Estimated by a model fitted to DFT

ML-predicted r2SCAN+rVV10 gives the NbC(001)–CuPd(110) interface (remark: this method has passed no lab check, and failed one on pairs that react) a work of separation (WoS) of 2.68 J/m^2.
ML-predicted r2SCAN+rVV10 predicts that TaN(10-10) [P-6m2]/In(110) has a work of interfacial separation of 1.17 J/m^2.
ML-predicted r2SCAN+rVV10 predicts that the baddeleyite-structured ZrO2(001)–CuAu(101) interface (remark: this method failed a lab check: a work of adhesion's change between two substrates) has a work of separation (WoS) of 1.05 J/m^2.
ML-predicted r2SCAN+rVV10 predicts that TiH2(101)/Ta2C(0001) has a work of interfacial separation of 4.45 J/m^2.